# Surrogate-model predictions for materials that may not exist (not calculations)

hexagonal tungsten bronze-type aluminum fluoride | ML-r2SCAN | strongest infrared line 626 cm-1
NbCrSr2O6 in P21/c, No. 14 | ML-r2SCAN+U and HSE06 | strongest infrared line 490 cm-1
UAgKSe3 in P-1, No. 2 | ML-r2SCAN+rVV10 and HSE06 | strongest infrared line 139 cm-1
FrSe3 in C2, No. 5 | ML-r2SCAN+rVV10 and r2SCAN | strongest infrared line 165 cm-1
LaGdO3 in Pnma | ML-r2SCAN+U and HSE06 | strongest infrared line 258 cm-1
Ca6P3N in R-3, No. 148 | ML-r2SCAN+rVV10 and r2SCAN | strongest infrared line 314 cm-1
C18H16CoN6O2S2 in P-1, No. 2 | ML-r2SCAN+rVV10 and r2SCAN | strongest infrared line 2377 cm-1
Cu4ZrO4 in I-42m | ML-r2SCAN | strongest infrared line 668 cm-1
Sc4Be3CuSn4Se12 in Cmcm | ML-r2SCAN | strongest infrared line 362 cm-1
HgIn4As3PSe in R3m, No. 160 | ML-r2SCAN+rVV10 and r2SCAN | strongest infrared line 274 cm-1
VBaCl3OF in P-1, No. 2 | ML-r2SCAN+U and HSE06 | strongest infrared line 870 cm-1
silicon mononitride (SiN) in C2/m, No. 12 | ML-r2SCAN+rVV10 and r2SCAN | strongest infrared line 782 cm-1
PrMnGeO5 in P-1 | ML-r2SCAN+U and HSE06 | strongest infrared line 606 cm-1
PdCrNaO4 in Imma, No. 74 | ML-r2SCAN+U and HSE06 | strongest infrared line 499 cm-1
In(HSeO3)(SeO3) in P-1 | ML-r2SCAN+rVV10 and r2SCAN | strongest infrared line 2356 cm-1
CrRb2S2 in C2/c, No. 15 | ML-r2SCAN+rVV10 and r2SCAN | strongest infrared line 317 cm-1
Ba2GdPu2O6F3 in P4/mmm, No. 123 | ML-r2SCAN and HSE06 | strongest infrared line 342 cm-1
CsFePO4 in C2/c | ML-r2SCAN+U and HSE06 | strongest infrared line 1021 cm-1
CoZn2AlLi2Na2F12 in P21/c, No. 14 | ML-r2SCAN+U and HSE06 | strongest infrared line 491 cm-1
ZrCu2CaO4 in Pbcm, No. 57 | ML-PBEsol+U | strongest infrared line 386 cm-1
Nb3Sb3Cl14O2 in P3m1, No. 156 | ML-r2SCAN+rVV10 and r2SCAN | strongest infrared line 646 cm-1
LiKSe in P4/nmm, No. 129 | ML-r2SCAN+rVV10 and r2SCAN | strongest infrared line 293 cm-1
Fr2SeO4 in Pnma, No. 62 | ML-r2SCAN | strongest infrared line 863 cm-1
HfMg4ZrSn2N8 in P-1 | ML-r2SCAN | strongest infrared line 350 cm-1
niobium titanium phosphate (TiNb(PO4)3) in R3c, No. 161 | ML-r2SCAN | strongest infrared line 919 cm-1
Al2Zn2Ba3F16 in P21, No. 4 | ML-r2SCAN and HSE06 | strongest infrared line 570 cm-1
Fe4CuTm2O10 in P21/c, No. 14 | ML-r2SCAN and HSE06 | strongest infrared line 391 cm-1
SrGeS4 in P-1, No. 2 | ML-r2SCAN+rVV10 and r2SCAN | strongest infrared line 353 cm-1
IrAsSe in Pnna, No. 52 | ML-r2SCAN+rVV10 and r2SCAN | strongest infrared line 238 cm-1
Ga2MgSSe3 in P1, No. 1 | ML-r2SCAN+rVV10 and r2SCAN | strongest infrared line 306 cm-1
Al3FeBa2O8 in P21, No. 4 | ML-r2SCAN+U and HSE06 | strongest infrared line 751 cm-1
GaInZnO2S2 in P1, No. 1 | ML-r2SCAN | strongest infrared line 469 cm-1